Estimated by a model fitted to DFT

Formula, Space group, System, Method, Result
bulk hexagonal BN, -, one O atom in an interstitial position with one Sb atom in place of a host B atom as its nearest neighbour, ML-HSE06, binding energy (attraction positive) for Sb_B(+1) + O_i(0) → Sb_B–O_i(+1) 2.53 eV
β-Si3N4, P63/m, C at a N site paired with a Re_Si substitution, ML-predicted HSE06, pair binding energy for a Fermi level at the conduction band's bottom -1.38 eV
α-Al2O3, -, nearest-neighbor pair of a N_i interstitial and zinc at an aluminum site, ML-HSE06, association energy for Zn_Al(-1) + N_i(+2) → Zn_Al–N_i(+1) 1.38 eV
tetragonal SrTiO3, I4/mcm, "Be in place of one Ti atom paired with an extra, interstitial Ni atom", ML-HSE06, energy gain upon Be_Ti(-2) + Ni_i(0) → Be_Ti–Ni_i(-2) 0.64 eV
beta-Ga2O3, C2/m, Zn on Ga's site next to interstitial O, ML-predicted HSE06, neutral binding energy 1.29 eV
silicon, -, complex of Ag substituting for Si and Ga in place of one Si atom, surrogate HSE06, binding energy (positive if they attract) (Ag_Si(+1) + Ga_Si(-1) → Ag_Si–Ga_Si(0)) 1.16 eV
zircon-type HfSiO4, -, nearest-neighbor pair of a N interstitial and C on the Si site, ML-HSE06, "complex binding energy, C_Si(0) + N_i(-1) → C_Si–N_i(-1) 1.44 eV"
bixbyite In2O3, -, complex of substitutional Sc on the In sublattice and a H_i interstitial, estimated HSE06, binding energy (positive if they attract) (Sc_In(0) + H_i(+1) → Sc_In–H_i(+1)) 0.17 eV
3C-GaP, -, "extra, interstitial Mn atom beside a missing Ga atom", ML-predicted HSE06, neutral-state association energy 3.45 eV
alpha-Ge, -, one Sn atom in place of a host Ge atom adjacent to a single Pd atom replacing Ge, ML-HSE06, defect-pair binding energy for Pd_Ge(+1) + Sn_Ge(0) → Pd_Ge–Sn_Ge(+1) 0.16 eV
polar orthorhombic HfO2, -, Be substituting for Hf paired with the H_i defect at nearest-neighbour distance, estimated HSE06, binding energy (positive if they attract) (Be_Hf(-2) + H_i(+1) → Be_Hf–H_i(-1)) 1.44 eV
wurtzite GaN, -, nearest-neighbour configuration of a single Y atom replacing Ga and substitutional Mn on the Ga site, surrogate HSE06, complex binding energy for total charge -1 0.08 eV
ZrSiO4, I41/amd, vacant Si site in the first coordination shell of substitutional Mo on the Zr site, ML-HSE06, binding energy for E_F pinned at mid-gap 2.71 eV
alpha-quartz GeO2, -, P on the Ge site beside substitutional Na on the Ge sublattice, ML-estimated HSE06, stabilization energy of the pair in Na_Ge(-2) + P_Ge(+1) → Na_Ge–P_Ge(-1) 2.07 eV
zinc-blende GaSb, -, complex of a carbon atom occupying a gallium site and copper on the gallium site, ML-HSE06, binding energy of the pair in charge state 0 0.41 eV
4H-SiC, -, 1NN complex of an interstitial Cl atom with the Cr_Si substitutional defect, ML-estimated HSE06, binding energy with pair and constituents neutral 2.38 eV
α-SnO, P4/nmm, Ta on Sn's site next to Y on Sn's site, estimated HSE06, binding energy when E_F lies at the valence band's top -0.16 eV
rutile (TiO2), -, O monovacancy as a nearest neighbour of the As_O substitutional defect, ML-predicted HSE06, binding energy (positive if they attract) (As_O(+6) + v_O(+2) → As_O–v_O(+8)) 0.07 eV
2H-MoS2, -, Si on Mo's site next to a vacancy of Mo, ML-predicted HSE06, complex binding energy for total charge -1 1.18 eV
C, Fd-3m, nearest-neighbor pair of a Co atom at an interstitial site and Si replacing a C atom, estimated HSE06, binding energy for Si_C(0) + Co_i(+1) → Si_C–Co_i(+1) -0.04 eV
monoclinic ZrO2, -, Ba_Zr-Si_Zr complex, ML-predicted HSE06, binding energy in the neutral charge state 1.8 eV
zinc-blende AlAs, F-43m, "complex of Ta substituting for Al and an extra, interstitial C atom", ML-estimated HSE06, binding energy (positive if they attract) (Ta_Al(+2) + C_i(0) → Ta_Al–C_i(+2)) 0.57 eV
wurtzite AlN, -, Mn on Al's site next to Zn on Al's site, surrogate HSE06, fixed-charge binding energy (q = 0) 0.71 eV
zinc-blende SiGe, F-43m, "As occupying one Si site in the first coordination shell of Be occupying one Ge site, an ordered alloy", ML-predicted HSE06, Fermi-level-dependent binding energy at mid-gap 0.96 eV
hexagonal La2O3, -, Si at an O site next to interstitial C, ML-estimated HSE06, binding energy (positive if they attract) (Si_O(0) + C_i(0) → Si_O–C_i(0)) 2.41 eV
sinoite (Si2N2O), -, As on O's site next to Li on Si's site, ML-predicted HSE06, neutral-state association energy 4.56 eV
zinc-blende CdTe, -, substitutional P on the Te site immediately neighbouring one Al atom in place of a host Cd atom, ML-predicted HSE06, binding energy (positive if they attract) (Al_Cd(+1) + P_Te(-1) → Al_Cd–P_Te(0)) 0.56 eV
"Hf0.5Zr0.5O2 in hafnia's polar orthorhombic form, with Hf and Zr in alternate (001) planes", -, nearest-neighbor pair of an oxygen vacancy and a B_Hf substitution, ML-estimated HSE06, equilibrium binding energy at the conduction band's bottom 0.47 eV
rhombohedral LaAlO3, R-3c, nearest-neighbor pair of a missing lanthanum atom and rhenium replacing an aluminum atom, ML-predicted HSE06, binding energy (positive if they attract) (Re_Al(+1) + v_La(-3) → Re_Al–v_La(-2)) 0.76 eV
α-quartz SiO2, -, empty O lattice site and Sc at a site normally held by Si on neighbouring sites, ML-HSE06, fixed-charge binding energy (q = +1) 3.88 eV
MgO, Fm-3m, one Na atom in place of a host Mg atom directly beside Sb at a site normally held by Mg, ML-HSE06, "complex binding energy, Na_Mg(-1) + Sb_Mg(+3) → Na_Mg–Sb_Mg(+2) 1.22 eV"
bixbyite Y2O3, -, lithium replacing an yttrium atom paired with niobium on the yttrium site, surrogate HSE06, charge-conserving binding energy for Li_Y(0) + Nb_Y(+2) → Li_Y–Nb_Y(+2) 0.62 eV